# Surrogate-model predictions

| crystal | space group | case | method | energy to exchange two nearby atoms [eV] |
|---|---|---|---|---|
| Pt6Ge5 | P21/m, monoclinic | Pt_Ge + Ge_Pt antisite pair, charge: 0 | ML-DFT-r2SCAN | 1.52 |
| SnYS2 | P63/mmc | Y and Sn on each other's sites, charge: 0 | ML-DFT-r2SCAN | 1.90 |
| Sr2Re6S11 | R-3c | Sr and S on each other's sites, charge: 0 | ML-DFT-r2SCAN | 6.16 |
| La2NdMgO | Fmm2, orthorhombic | Mg_Nd + Nd_Mg antisite pair, charge: 0 | ML-DFT-r2SCAN | 0.87 |
| ZrVTe | P4/nmm, tetragonal | V/Te site exchange, charge: 0 | ML-DFT-r2SCAN | 3.17 |
| MgRh2O6 | P42/mnm | Mg and Rh on each other's sites, charge: 0 | ML-DFT-r2SCAN | 0.82 |
| LaAuTe | P4/nmm, tetragonal | Au_La + La_Au antisite pair, charge: 0 | ML-DFT-r2SCAN | 3.36 |
| Cs2Mg3Te4 | Ibam, orthorhombic | Cs_Te + Te_Cs antisite pair, charge: 0 | ML-DFT-r2SCAN | 4.13 |
| ZrReCu | P-62m, hexagonal | Zr_Re + Re_Zr antisite pair, charge: 0 | ML-DFT-r2SCAN | 1.92 |
| Sr2Ta2O7 | P21, monoclinic | Sr_Ta + Ta_Sr antisite pair, charge: 0 | ML-DFT-r2SCAN | 4.01 |
| chalcopyrite BeGeP2 | - | Be_Ge + Ge_Be antisite pair, charge: 0 | ML-DFT-r2SCAN | 0.93 |
| BaGeV2O8 | C2/m, monoclinic | Ge_O + O_Ge antisite pair, charge: 0 | ML-DFT-r2SCAN | 7.95 |